The numbers that follow are not calculations or measurements: all are machine-learned estimates of what the specified method would give. Some random noise has been added.

If you need the interstitial-to-cluster binding energy for one Co atom in an interstitial position trapped by a vacancy with four N on neighbouring lattice sites in silicon (remark: all defects neutral), ML-HSE06 gives 0.54 eV.
Here the interfacial segregation energy for a single Al interstitial at the interface of Si(110) with an overlayer of ScGa3 (remark: an idealized interface) is given by ML-r2SCAN as -2.53 eV.
The entry for Ir(111) in contact with RuB2(110) (ruthenium diboride structure) across an interface containing an amount of S equivalent to 2/3 ML (remark: this method has passed no lab check, and failed one on pairs that react) records the ML-r2SCAN+rVV10 work of adhesion (energy per area to part the interface into relaxed surfaces, leaving the impurity where the energy is lower) as 1.5 J/m².
The predicted separation energy per unit area (after relaxation, impurity kept on the side that minimizes the energy) for Nb(110) on Si-ended X1 oxyorthosilicate-type La2SiO5(010) with an amount of Cl equivalent to 1/4 ML trapped beneath the film (remark: not checked against measurements), using ML-r2SCAN, is about 0.3 J/m2.
Turning to a single S adatom immediately neighbouring the Sb-on-S substitution in monolayer WS2 (remark: all defects neutral), the ML-HSE06 defect-defect binding energy amounts to 0.57 eV.
As for Tl(0001) bonded to TaN-ended ε-Fe2N-type Ta2N(11-21) with H at a dose of 1.3e15 cm^-2 in between (remark: this method has passed no lab check, and failed one on pairs that react), the interfacial work of separation with ML-r2SCAN+rVV10 comes out at about 0.8 J/m2.
What does ML-HSE06 give for the pair binding energy of germanium containing a single S atom replacing Ge and Li at a site normally held by Ge as nearest neighbours (remark: all defects neutral)? 2.7 eV.
The work of separation that ML-r2SCAN assigns to Sr(111) on W-ended WC(0001) (tungsten carbide structure) with an amount of H equivalent to 0.86 ML where the two meet (remark: not checked against measurements) is 1.70 J/m².
In ML-r2SCAN, the segregation energy (dopant energy at the best interface site minus that inside the semiconductor) associated with Mg occupying one Si site at the interface between WB (relaxed from COD 9008954) and Si(001) (remark: an idealized interface) is -3.8 eV.
Evaluating the relaxed work of separation (cost per unit area of detaching the film, with the impurity on the more favourable face) for an overlayer of Mg(0001) on Sc2O3(110) (bixbyite structure) with an amount of S equivalent to 0.40 ML at the buried interface (remark: not checked against measurements) with ML-r2SCAN gives about 1.1 J/m2.
We report the ML-r2SCAN interface segregation energy (referenced to the dopant inside the semiconductor, negative if the best interface site attracts it) for the PtGe/Si(111) interface with Ti at an interstitial site (remark: an idealized interface) as about -1.8 eV.
ML-HSE06 puts the pairing energy (isolated neutral defects minus neutral pair, positive if bound) for a defect pair in zinc-blende GaP with an extra Au atom between lattice sites next to the O-on-P substitution at 2.28 eV.
